{"formula": "PbInTeSe", "sg": "R3m", "xc": "ML-r2SCAN+rVV10", "maximum phonon frequency [cm⁻¹]": 148}